Estimates, from a fitted model

ML-estimated mean atomic volume [Å³]:
SrYGe4N7: 13.08
SbPH8C5Br3: 15.63
CaSn2O2: 19.69
In2ScF9: 15.20
Ta2AlO6: 10.80
SrSi1.8Au0.2: 23.1
samarium oxyfluoride: 14.15
RbGaCSN2: 20.6